Task: estimate the ML-r2SCAN meta-GGA result for amorphous P₀.₂₃Se₀.₇₇ (remark: a learned potential made the glass).
Answer: total dielectric constant (electronic + ionic) 9.8